Crystal; Space group; Case; Method; Result
As4BeSi2Zn; I-4; (100) facet; ML-DFT (r2SCAN); occupied surface-state energy relative to the VBM 0.175 eV
Cl5PuSTl2; I4mm; -; ML-r²SCAN+U; net magnetic moment μ 0.365 Bohr magnetons per atom